Surrogate-model predictions

With estimated HSE06, we obtain for the first-neighbour pair formed by an interstitial Ni atom and one H atom in an interstitial position in monoclinic HfO2 an association energy for H_i(-1) + Ni_i(-2) → H_i–Ni_i(-3) of 0.05 eV.